Crystal	Method	Remark	Unrelaxed Wad [J m-2]
crystalline Zr3Sc–a-Al2O3 interface, with 2 interfacial O atoms per nm²	ML-r²SCAN	a learned potential made the glass	3.68
BaRu on amorphous HfO2	ML-r²SCAN	a learned potential made the glass	2.08